Output of a DFT surrogate for known or invented materials (not calculations):

Q: What does ML-r²SCAN+rVV10 give for the AlF3(11−20) (rhombohedral trifluoride type)/Os(0001) interface (remark: this method failed a lab check)?
A: The W_sep is 0.35 J/m2.

Task: estimate the ML-r²SCAN+rVV10 result for the Ti2N(110) (anti-rutile type)/RuAl(110) interface (remark: this method failed a lab check).
Answer: W_sep 3.69 J/m2

Task: estimate the ML-r²SCAN+rVV10 result for Cu3Au(111) on Mo2C(110) (ζ-Fe2N structure) (remark: this method failed a lab check).
Answer: W_sep 3.26 J/m2

Task: estimate the ML-r²SCAN+rVV10 result for Na(110) on HfSiO4(100) (zircon structure) (remark: this method failed a lab check).
Answer: W_sep 0.67 J/m2

Q: What does ML-r²SCAN+rVV10 give for the ZrC(001) (rock salt type)/TiAl(101) interface (remark: this method failed a lab check)?
A: The W_sep is 2.63 J/m2.

Task: estimate the ML-r²SCAN+rVV10 result for the MoC(10−11) (tungsten carbide type)/Rh(111) interface (remark: this method failed a lab check).
Answer: W_sep 4.62 J/m2

Q: What does ML-r²SCAN+rVV10 give for the ZrSiO4(101) (zircon type)/Ca(111) interface (remark: this method failed a lab check)?
A: The W_sep is 1.59 J/m2.

Q: What does ML-r²SCAN+rVV10 give for the Hf-terminated HfB2(0001) (aluminium diboride type)/Sn(100) interface (remark: this method failed a lab check)?
A: The W_sep is 3.27 J/m2.

Q: What does ML-r²SCAN+rVV10 give for the HfO2(110) (polar orthorhombic hafnia structure)/Re(0001) interface (remark: this method failed a lab check)?
A: The W_sep is 1.94 J/m2.

Q: What does ML-r²SCAN+rVV10 give for the BaF2(110) (fluorite type)/In(101) interface (remark: this method failed a lab check)?
A: The W_sep is 0.35 J/m2.

Task: estimate the ML-r²SCAN+rVV10 result for the Al-terminated Ta2AlC(0001) (211 MAX type)/Os(0001) interface (remark: this method failed a lab check).
Answer: W_sep 4.91 J/m2

Task: estimate the ML-r²SCAN+rVV10 result for the NbB(111) (CrB type)/Pd(111) interface (remark: this method failed a lab check).
Answer: W_sep 4.52 J/m2